Machine-learning estimates (not first-principles results)

According to ML-r2SCAN+rVV10, a-PSiOxNy (P:Si = 69:31, O:N = 70:30) (remark: a learned potential made the glass) has a formation energy per atom (E_form) of -1.96 eV atom⁻¹.